Rough figures, taken from calculations and perturbed at random

approximate HSE06 predicts that a pair made of chlorine substituting for oxygen and zinc substituting for copper in cuprite dicopper oxide has a (+/0) level relative to the valence band maximum of -0.07 eV. approximate HSE06 gives a pair made of a carbon interstitial and a carbon interstitial in cubic diamond (carbon) a (0/-) level relative to the valence band maximum of 5.46 eV. approximate HSE06 gives a pair made of an oxygen interstitial and an oxygen interstitial in o-hafnium dioxide (No. 29) (remark: O_i–O_i(-4) may not be converged) a (2-/4-) level relative to the valence band maximum of 2.24 eV. approximate HSE06 gives a pair made of beryllium substituting for silicon and gallium substituting for silicon in 4H-silicon carbide a (-/2-) level relative to the valence band maximum of 0.3 eV.